Wherever a method is named below, the value is a machine-learned estimate of what it would give, not a calculation or measurement. Some random noise has been added.

With estimated DFT-r2SCAN, the interface segregation energy (lowest-energy interface site minus semiconductor bulk site) for N at a site normally held by Ge at the Sc3Si5/germanium(100) interface (remark: an idealized interface) is -2.9 eV.
For a P substitutional complexed with a Nb substitutional in diamond-cubic germanium, estimated DFT-HSE06 gives the binding energy (neutral pair from neutral constituents, energy released on pairing) as 0.9 eV.
The estimated DFT-r2SCAN bulk-to-interface segregation energy for substitutional Si on the Ge site at the boundary between germanium(111) and a film of hafnium carbide (remark: an idealized interface) is 0.2 eV.
We report the estimated DFT-HSE06 pairing energy for neutral pair from neutral constituents (positive if bound) for a pair made of a substitutional arsenic atom and an interstitial sulfur atom (As$_{Si}$–S$_{i}$) in Si as 0.8 eV.
For reference, the estimated DFT-HSE06 total neutral-cluster binding energy for a vacancy decorated with two Al and one Be on adjacent substitutional sites in diamond-cubic Ge (Fd-3m) is 1.67 eV.
The estimated DFT-HSE06 data give the binding energy (positive if they attract) (between neutral defects) for the complex formed by a Co interstitial defect and a S interstitial defect in zinc-blende Si₀.₅Ge₀.₅ (F4̄3m, No. 216, ordered arrangement of the alloy atoms) as 1.2 eV.
Q: What is the estimated DFT-HSE06 pairing energy (neutral pair from neutral constituents, isolated defects minus complex) for Sr on Si's site next to interstitial Fe in zinc-blende SiGe (F-43m, an ordered alloy)? A: 2.08 eV.
The short answer is that the estimated DFT-r2SCAN interfacial segregation energy (energy at the preferred interface site, taking the semiconductor interior as zero) for the Fe interstitial at the junction of scandium monosilicide and germanium(100) (remark: an idealized interface) is about -2.60 eV.
Within estimated r2SCAN+rVV10, the relaxed film-substrate work of separation for antimony(0001) deposited over an amount of F equivalent to 1 ML on zinc oxide (10-10) (remark: this method failed a lab check: a work of adhesion's change between two substrates) comes to 0.9 J/m2.
For the Ni_i defect at the interface of silicon(111) with an overlayer of CuAl (relaxed from COD 9017528) (remark: an idealized interface), the solute segregation energy (energy with the dopant at its preferred interface site less that with it in the semiconductor) at the estimated DFT-r2SCAN level of theory is -1.5 eV.
The estimated DFT-r2SCAN data give the interfacial segregation energy (energy at the preferred interface site, taking the semiconductor interior as zero) for an interstitial Hf atom at the aluminum/germanium(100) interface (remark: an idealized interface) as about -3.2 eV.
The estimated DFT-HSE06 binding energy (positive if they attract) (between neutral defects) for the Zn_i–As_Ge center in zinc-blende Si0.5Ge0.5 (F-43m, ordered alloy phase) is 0.8 eV.
For the binding energy (positive if they attract) (between neutral defects) of Be replacing Ge neighboring Sb replacing Ge in α-quartz GeO$_{2}$ (P3$_{1}$21), estimated DFT-HSE06 yields 4.6 eV.
[estimated DFT-HSE06] The binding energy (positive if they attract) (between neutral defects) for Ta on Ge's site next to Te on Ge's site in diamond-cubic Ge (Fd-3m) is 1.56 eV.
Question: For nickel(111) in contact with Hf-terminated strontium hafnate (101) across an interface containing F at 0.39 monolayer coverage (remark: this method failed a lab check: a work of adhesion's change between two substrates), what is the work of separation after relaxation in estimated r2SCAN+rVV10? Answer: 1.5 J/m2.
For the Cr interstitial attached to a vacant site bordered by three Al in substitutional positions in silicon-I (remark: all defects neutral), the stepwise interstitial binding energy at the estimated DFT-HSE06 level of theory is 2.55 eV.
The estimated r2SCAN+rVV10 relaxed work of separation (impurity left on the energetically preferred surface) for an interface holding 1.2e15 H atoms per square centimetre between tungsten(110) and iridium oxide (100) (remark: this method has passed no lab check, and failed one on pairs that react) is 3.4 J/m2.
Method: estimated DFT-r2SCAN; property: segregation energy (minimum dopant energy over interface sites minus its energy within the semiconductor); structure: the vanadium interstitial at the interface of silicon(100) with an overlayer of ytterbium (remark: an idealized interface); value: -1.4 eV.
